A fitted model's guesses (not calculations)

Formula  Space group  Method  Result
Sc$_{3}$TmO$_{6}$  Ibca  ML-HSE06 hybrid DFT  optical dielectric constant 3.83
TlCdBr3  Pnma  ML-HSE06 hybrid DFT  optical dielectric constant 4.46
C$_{6}$H$_{16}$Cl$_{2}$As$_{2}$O$_{3}$  P2$_{1}$  ML-HSE06 hybrid DFT  optical dielectric constant 2.58
Pt$_{7}$PbBa$_{16}$O$_{24}$  Amm2  ML-r2SCAN meta-GGA  r2SCAN electronic dielectric constant 5.69
ZrGeO$_{3}$  Pbam  ML-HSE06 hybrid DFT  optical dielectric constant 4.61
Co$_{5}$Fe$_{3}$Al$_{2}$F$_{30}$  C2/c  ML-r2SCAN+U and HSE06  optical dielectric constant 2.53
H$_{2}$ZnSnSe$_{2}$S$_{2}$  C2  ML-HSE06 hybrid DFT  optical dielectric constant 5.33
CoKTl$_{2}$F$_{6}$  P6$_{3}$/m  ML-r2SCAN+U and HSE06  optical dielectric constant 2.81
Ti$_{2}$ZrSrBaO$_{8}$  C2  ML-r2SCAN meta-GGA  optical dielectric constant 5.22
Nb$_{2}$MoO$_{14}$S$_{2}$  P$\bar{1}$  ML-HSE06 hybrid DFT  optical dielectric constant 3.67
InPSe₃S  P1  ML-HSE06 hybrid DFT  optical dielectric constant 5.96
LuInO$_{3}$  P6$_{3}$/mmc  ML-r2SCAN meta-GGA  r2SCAN electronic dielectric constant 4.04
CuK$_{2}$Cs$_{3}$Sb$_{2}$  Pnc2  ML-HSE06 hybrid DFT  optical dielectric constant 5.85
MgHgCd2Se4  I-42m  ML-r2SCAN and r2SCAN+rVV10  optical dielectric constant 6.51
Li2Nd3Ga7O16  R-3m  ML-HSE06 hybrid DFT  optical dielectric constant 3.77
La$_{3}$Li$_{13}$RaAs$_{2}$P$_{6}$  Cm  ML-r2SCAN meta-GGA  optical dielectric constant 8.6
Zr$_{2}$Hf$_{2}$N$_{2}$O$_{5}$  Amm2  ML-r2SCAN meta-GGA  r2SCAN electronic dielectric constant 5.25
C17H17NO4Zn  C2  ML-r2SCAN meta-GGA  optical dielectric constant 2.73
TiK₂Sb₂Se₆  C2/m  ML-r2SCAN meta-GGA  r2SCAN electronic dielectric constant 11.8
Sr2MgZn5Ga4S14  P21  ML-r2SCAN meta-GGA  optical dielectric constant 5.06
Nb$_{2}$Sn$_{4}$Hf$_{2}$O$_{13}$  P2$_{1}$  ML-r2SCAN meta-GGA  optical dielectric constant 5.74
Mg$_{6}$Ge$_{2}$Si  Immm  ML-r2SCAN meta-GGA  optical dielectric constant 13.2
ErSbO4  C2/c  ML-r2SCAN meta-GGA  r2SCAN electronic dielectric constant 4.07
Ca$_{4}$GeO$_{5}$  I4  ML-HSE06 hybrid DFT  optical dielectric constant 3.91
Sn$_{4}$NiCu$_{2}$Li$_{2}$O$_{12}$  P2$_{1}$  ML-r2SCAN meta-GGA  optical dielectric constant 4.40
SnIn$_{2}$Hf$_{2}$Li$_{4}$S$_{10}$  Pnma  ML-r2SCAN meta-GGA  optical dielectric constant 7.20
tetragonal BiLaOS$_{2}$  -  ML-HSE06 hybrid DFT  optical dielectric constant 11.5
Ca2RhSbO6  P21/c  ML-r2SCAN meta-GGA  r2SCAN electronic dielectric constant 5.82
SrMgSiO$_{7}$B$_{2}$  R3  ML-r2SCAN meta-GGA  optical dielectric constant 2.58
SrMg$_{3}$C$_{4}$O$_{12}$  R32  ML-r2SCAN meta-GGA  optical dielectric constant 2.64
Nb$_{2}$Ba$_{3}$Li$_{2}$O$_{7}$Cl$_{4}$  C2/m  ML-HSE06 hybrid DFT  optical dielectric constant 3.55
PbAs$_{2}$O$_{6}$  P6$_{3}$/mcm  ML-HSE06 hybrid DFT  optical dielectric constant 3.89